{"compound": "RbScCdS3", "space_group": "Cmcm", "method": "ML-r2SCAN", "r2SCAN gap without the coupling [eV]": 2.56}
{"compound": "CsSc(SeO₄)₂", "space_group": "#155", "method": "ML-r2SCAN", "r2SCAN gap without the coupling [eV]": 4.66}
{"compound": "Cs₂ZnBr₄", "space_group": "#8", "method": "ML-r2SCAN", "r2SCAN gap without the coupling [eV]": 4.45}
{"compound": "TiW₂O₈", "space_group": "#164", "method": "ML-r2SCAN", "r2SCAN gap without the coupling [eV]": 2.93}
{"compound": "C₈H₁₂Cl₂O₄", "space_group": "#14", "method": "ML-r2SCAN", "r2SCAN gap without the coupling [eV]": 5.19}
{"compound": "Hf₃TiS₈", "space_group": "#166", "method": "ML-r2SCAN", "r2SCAN gap without the coupling [eV]": 0.81}
{"compound": "NaTl₃Ga₂Se₈", "space_group": "#83", "method": "ML-r2SCAN", "r2SCAN gap without the coupling [eV]": 1.01}
{"compound": "Sr4MgNb10O30", "space_group": "P4/nmm", "method": "ML-r2SCAN", "r2SCAN gap without the coupling [eV]": 2.13}
{"compound": "La₂ZnTiO₆", "space_group": "#14", "method": "ML-r2SCAN", "r2SCAN gap without the coupling [eV]": 3.44}
{"compound": "Ba2Sr3CaZn2Si4O16", "space_group": "P3m1", "method": "ML-r2SCAN", "r2SCAN gap without the coupling [eV]": 4.78}
{"compound": "MgCaGeO4", "space_group": "P4122", "method": "ML-r2SCAN", "r2SCAN gap without the coupling [eV]": 4.06}
{"compound": "TeHfS₃", "space_group": "#2", "method": "ML-r2SCAN", "r2SCAN gap without the coupling [eV]": 0.56}
{"compound": "Sr3AsN", "space_group": "P21", "method": "ML-r2SCAN", "r2SCAN gap without the coupling [eV]": 1.13}
{"compound": "Mg₂ScSbPN₅", "space_group": "#6", "method": "ML-r2SCAN", "r2SCAN gap without the coupling [eV]": 1.37}
{"compound": "KNa₂RbI₄", "space_group": "#10", "method": "ML-r2SCAN", "r2SCAN gap without the coupling [eV]": 4.43}
{"compound": "SrAl₄O₇", "space_group": "#15", "method": "ML-r2SCAN", "r2SCAN gap without the coupling [eV]": 4.48}